In place of calculations or measurements, all entries below give a machine-learned model's estimate of what the named method would yield. Some random noise has been added.

Estimated r2SCAN predicts the dopant segregation energy (positive if the dopant prefers the semiconductor interior to every interface site) for Fe at an interstitial site at the junction of HfGe and Si(111) (remark: an idealized interface) to be -2.28 eV.
With the estimated HSE06 functional, the complex binding energy (sum of the two neutral formation energies minus that of the neutral pair) for Al2O3 (R-3c) with a single P atom replacing Al sitting right next to an interstitial Sc atom works out to about 4.3 eV.
The vacancy-dopant cluster binding energy (amount by which the neutral cluster lies below all its isolated neutral parts) obtained with estimated HSE06 for the vacancy-centred Bi3CV cluster in germanium is 5.0 eV.
Using estimated r2SCAN+rVV10, we find that the interfacial work of separation for the Ag(111)/Ti-ended 211 MAX-type Ti2SC(0001) interface with H at a coverage of 1/4 ML (remark: this method has passed no lab check, and failed one on pairs that react) is about 2.8 J/m².
